Surrogate-model predictions

crystal  theory  remark  separation work [J m⁻²]
P-62m Pd2Si(11-21) on Im-3 IrAs3(110)  ML-r2SCAN+rVV10  this method failed a lab check: work of separation  2.12
Fm-3m TiC(100) on P42/mnm MnO2(100)  ML-r2SCAN+rVV10  this method failed a lab check: work of separation  1.98
LaCuOS (102)/tetragonal PbTiO3 (100) interface  ML-r2SCAN+rVV10  -  1.53
Cu3TaS4 (110)/PtO2 (100) interface  ML-r2SCAN+rVV10  -  1.73
CrO2 (110)/LiBr (100) interface  ML-r2SCAN+rVV10  this method failed a lab check: work of separation  0.66
Ti2O (01-11)/ilmenite-type CaSnO3 (01-12) interface  ML-r2SCAN+rVV10  this method failed a lab check: work of separation  2.64
ZnWO4 (110)/Bi2O2Te (101) interface  ML-r2SCAN+rVV10  -  0.79
W2B (101)/NiAl (111) interface  ML-r2SCAN+rVV10  -  5.03